| Formula | Theory | Remark | Electron barrier from the first layer into the second [eV] |
|---|---|---|---|
| Sr0.5Ca0.5HfO3/Ba0.5Sr0.5TiO3 on KTa0.5Nb0.5O3(001) | an ML model of a dielectric-dependent hybrid + SOC | this method failed a lab check | -2.4 |